* tetragonal La2SeS2 [P4_2/mnm]: ML-r2SCAN and r2SCAN+rVV10 high-frequency relative permittivity 6.21
* rhombohedral Cd3Tl2O6 [R3]: ML-DFT-r2SCAN electronic contribution to the dielectric constant from r2SCAN 7.29
* orthorhombic Ba3Cu2O5 [P222_1]: ML-DFT-r2SCAN high-frequency relative permittivity 5.52
* orthorhombic BaSrLiAs9 [Pnma]: ML-DFT-HSE06 high-frequency relative permittivity 9.4
* tetragonal NaAg2VSe4 [P4_2/mnm]: ML-DFT-r2SCAN high-frequency relative permittivity 5.78
* orthorhombic Ca7CoPt24O48 [Cmmm]: ML-DFT-HSE06 high-frequency relative permittivity 7.56
* monoclinic barium thiosilicate [P2_1/m]: ML-DFT-HSE06 high-frequency relative permittivity 4.29
* tetragonal BiZn2GaTe4 [I-42m]: ML-DFT-r2SCAN high-frequency relative permittivity 10.7
* orthorhombic copper germanate [Pmma]: ML-PBEsol+U high-frequency relative permittivity 4.05
* monoclinic Ba6Sb2PN [P2_1/c]: ML-DFT-r2SCAN electronic contribution to the dielectric constant from r2SCAN 8.3
* tetragonal Ba2SrTi6O12 [P4bm]: ML-DFT-HSE06 high-frequency relative permittivity 5.60
* Pb2ScNbO6 [Pa-3]: ML-DFT-HSE06 high-frequency relative permittivity 5.73
* orthorhombic VCdInHO5 [Pnma]: ML-DFT-HSE06 high-frequency relative permittivity 4.02
* Ba3AcScS6 [R-3c]: ML-r2SCAN and r2SCAN+rVV10 high-frequency relative permittivity 5.27
* monoclinic KNa4SbO5 [C2/m]: ML-r2SCAN and HSE06 high-frequency relative permittivity 2.75
* monoclinic LuSc3O6 [C2/m]: ML-DFT-r2SCAN electronic contribution to the dielectric constant from r2SCAN 4.22
* triclinic AcAlO3 [P-1]: ML-DFT-r2SCAN high-frequency relative permittivity 3.39
* Y2CoWSe6 [P21/c]: ML-r2SCAN+U and HSE06 high-frequency relative permittivity 11.4
* monoclinic Sc4ZnNi3F28 [C2/m]: ML-DFT-HSE06 high-frequency relative permittivity 2.77
* orthorhombic gadolinium pyrosilicate [Immm]: ML-DFT-HSE06 high-frequency relative permittivity 3.17
* rhombohedral TiCrO3 [R3c]: ML-DFT-HSE06 high-frequency relative permittivity 6.49
* Mg2SiTe2S2 [P21/m]: ML-DFT-HSE06 high-frequency relative permittivity 5.99
* tetragonal Zn2GeTe4 [I-4]: ML-DFT-HSE06 high-frequency relative permittivity 9.4
* rhombohedral As2Te2S [R-3m]: ML-HSE06+D3 high-frequency relative permittivity 27.7